La3In on diamond(110)
functional: ML-DFT (r2SCAN)
interfacial energy: 3.26 J/m^2

La2Hf2O7 (space group P21/c), O vacancy, in the growth that favours it most
functional: ML-r2SCAN with HSE06 band edges
remark: further charges may be stable
midgap formation energy: -1.23 eV